Properties predicted by machine learning for real and hypothetical materials (not calculations):

Within ML-r2SCAN meta-GGA, a-SiO2/(Ta,In)Ox/a-HfO2 (Ta:In = 75:25 in the interlayer) (remark: a learned potential made the glass; this method failed a lab check; the HfO2 is largely crystalline) is found to have a threshold shift of -0.159 V.
amorphous SiO2/HfO2 with an oxide layer of 75% Ba and 25% Ca was studied in ML-r2SCAN meta-GGA (remark: a learned potential made the glass; this method failed a lab check; the HfO2 is largely crystalline), where its threshold shift equals -1.278 V.
amorphous SiO2/HfO2 with an oxide layer of 75% Sr and 25% Ag was studied in ML-r2SCAN meta-GGA (remark: a learned potential made the glass; this method failed a lab check; the HfO2 is largely crystalline), where its threshold shift equals -1.247 V.
Within ML-r2SCAN meta-GGA, a-SiO2/(Ga,Ra)Ox/a-HfO2 (Ga:Ra = 50:50 in the interlayer) (remark: a learned potential made the glass; this method failed a lab check; the HfO2 is largely crystalline) is found to have a threshold shift of -0.662 V.
a-SiO2/(Tc,Sm)Ox/a-HfO2 (Tc:Sm = 75:25 in the interlayer) was studied in ML-r2SCAN meta-GGA (remark: a learned potential made the glass; this method failed a lab check; the HfO2 is largely crystalline), where its threshold shift equals -0.287 V.
Within ML-r2SCAN meta-GGA, a-SiO2/(Ga,Y)Ox/a-HfO2 (Ga:Y = 75:25 in the interlayer) (remark: a learned potential made the glass; this method failed a lab check; the HfO2 is largely crystalline) is found to have a threshold shift of -0.034 V.
a-SiO2/(P,Mo)Ox/a-HfO2 (P:Mo = 75:25 in the interlayer) was studied in ML-r2SCAN meta-GGA (remark: a learned potential made the glass; this method failed a lab check; the HfO2 is largely crystalline), where its threshold shift equals -0.457 V.
Within ML-r2SCAN meta-GGA, amorphous SiO2/HfO2 with an oxide layer of 50% Ac and 50% Rb (remark: a learned potential made the glass; this method failed a lab check; the HfO2 is largely crystalline) is found to have a threshold shift of -1.340 V.
Within ML-r2SCAN meta-GGA, a-SiO2/(Sn,Au)Ox/a-HfO2 (Sn:Au = 75:25 in the interlayer) (remark: a learned potential made the glass; this method failed a lab check; the HfO2 is largely crystalline) is found to have a threshold shift of -0.206 V.
Within ML-r2SCAN meta-GGA, a-SiO2/(Nd,Eu)Ox/a-HfO2 (Nd:Eu = 50:50 in the interlayer) (remark: a learned potential made the glass; this method failed a lab check; the HfO2 is largely crystalline) is found to have a threshold shift of -0.503 V.
a-SiO2/(Te,Sr)Ox/a-HfO2 (Te:Sr = 75:25 in the interlayer) was studied in ML-r2SCAN meta-GGA (remark: a learned potential made the glass; this method failed a lab check; the HfO2 is largely crystalline), where its threshold shift equals -0.893 V.
Within ML-r2SCAN meta-GGA, a-SiO2/(Ag,Mg)Ox/a-HfO2 (Ag:Mg = 50:50 in the interlayer) (remark: a learned potential made the glass; this method failed a lab check; the HfO2 is largely crystalline) is found to have a threshold shift of -0.789 V.
amorphous SiO2/HfO2 with an oxide layer of 50% Ba and 50% Tb was studied in ML-r2SCAN meta-GGA (remark: a learned potential made the glass; this method failed a lab check; the HfO2 is largely crystalline), where its threshold shift equals -0.958 V.
a-SiO2/(Rb,Pr)Ox/a-HfO2 (Rb:Pr = 75:25 in the interlayer) was studied in ML-r2SCAN meta-GGA (remark: a learned potential made the glass; this method failed a lab check; the HfO2 is largely crystalline), where its threshold shift equals -1.784 V.
Within ML-r2SCAN meta-GGA, amorphous SiO2/HfO2 with an oxide layer of 75% Ta and 25% Bi (remark: a learned potential made the glass; this method failed a lab check; the HfO2 is largely crystalline) is found to have a threshold shift of -0.369 V.
a-SiO2/(Ba,W)Ox/a-HfO2 (interlayer with Ba:W = 50:50 and 10.9×10¹⁴ cations cm⁻²) was studied in ML-r2SCAN meta-GGA (remark: a learned potential made the glass; this method failed a lab check; the HfO2 is largely crystalline), where its threshold shift equals -0.815 V.